None of the values below was calculated or measured; each is a machine-learned estimate of what the named method would yield. Some random noise has been added.

We consider Al at an interstitial site at the interface between WSi2 and SiGe(110) (remark: an idealized interface), for which the ML-r2SCAN dopant segregation energy (positive if the dopant prefers the semiconductor interior to every interface site) is -2.29 eV.
With ML-r2SCAN, the interface segregation energy (referenced to the dopant inside the semiconductor, negative if the best interface site attracts it) for the PtSn4/Si(110) interface with an interstitial W atom (remark: an idealized interface) is -2.1 eV.
The short answer is that the ML-r2SCAN solute segregation energy (energy with the dopant at its preferred interface site less that with it in the semiconductor) for the Cr_i defect at the Si(001) face beneath a layer of LaGa2 (remark: an idealized interface) is -1.02 eV.
As for substitutional Sn on the Si site at the interface that SiGe(001) forms with amorphous Ti0.8B0.2O1.63N0.18 (remark: an idealized interface; a learned potential made the glass), the best-site segregation energy (interface minus semiconductor interior) with ML-r2SCAN comes out at -0.6 eV.
ML-r2SCAN predicts the interface segregation energy (referenced to the dopant inside the semiconductor, negative if the best interface site attracts it) for the Pt_i defect at the buried interface of Y2C-covered Si(001) (remark: an idealized interface) to be -3.1 eV.
Method: ML-r2SCAN; property: bulk-to-interface transfer energy (dopant energy at the best interface site minus that in the semiconductor); structure: Sb substituting for Si at the interface of amorphous B0.9Hf0.1O1.55 on Si(001) (remark: an idealized interface; a learned potential made the glass); value: about 0.1 eV.
